a-Ti0.5Nb0.26Ta0.24O2.25 was studied in ML-r2SCAN+rVV10 (remark: a learned potential made the glass), where its energy of formation equals -3.10 eV/atom.
the AlInAs2(112) [zincblende (110)]/CoF2(100) interface was studied in ML-r2SCAN+rVV10 with HSE06 band edges, where its valence-band offset (AlInAs2 minus CoF2) equals 2.61 eV.